{"compound": "orthorhombic Y2CoO4 (yttrium cobalt oxide)", "space_group": "Cmce", "system": "(100) face", "method": "an ML model of the study of adsorption in HSE06+D4 (starting from r2SCAN's structures)", "adsorption energy of H by HSE06+D4 [eV]": -0.11}